Estimates, from a fitted model

For each compound: ML-estimated mean atomic volume [Å³ per atom]; ML-estimated linear thermal expansion coefficient [10⁻⁶/K]; ML-estimated bulk modulus [GPa]
C1 Pr1 S3: 20.6 16.2 50
P3 V5: 12.92 10.2 191
AsH3CO3F6: 11.71 29.5 12.1
C1 Eu1 N4 Sr3: 18.45 13.3 65
Nb2 P1 Si1 (P6_3/mmc): 15.60 8.2 185
Bi2 Eu3 (R-3): 36.9 17.1 35.4
Ca1 O7 Sc4: 11.65 10.0 173
PrPZr3: 22.6 9.2 92
Li2 Mo3 O12 Te1: 12.81 17.1 54
Ag1 Er1 S2: 22.2 11.6 65
Y10Ga3Ru: 27.0 12.0 56
Ag1 Na2 P1: 21.9 33.7 31.9
Bi1 Hf1 Ru1: 20.6 9.1 141
Yb2Si9Pd3: 16.63 10.5 122
Aea2 Y4InBiO9: 14.39 9.8 131
H5 Hg1 N2 O3 P1: 10.49 21.7 26.7